Neural-network predictions for real and hypothetical materials (not first-principles results).

amorphous Cu60Si40 oxide | ML-r²SCAN+rVV10 (remark: a learned potential made the glass) | density: 3.84 g/cm³
Sc2Fe3Al [R-3m], (10-11) surface | ML-r2SCAN | workfunction: 3.14 eV
NbOP [P21/c], O self-interstitial (O_i) | an ML model of the study of a defect (r²SCAN, against HSE06's band edges) (remark: further charges may be stable) | mid-gap defect formation energy in the most favourable chemical-potential limit: 2.86 eV
K3NaGa3FeO8 [Cc] | ML-r²SCAN+rVV10 | effective mass of electrons: 0.72 m_0